Ba₂OSb₂Sr₂ (I4/mmm, tetragonal), at 300 kelvin by ML-r²SCAN+rVV10 => isochoric heat capacity 1.20 MJ/(m³ K)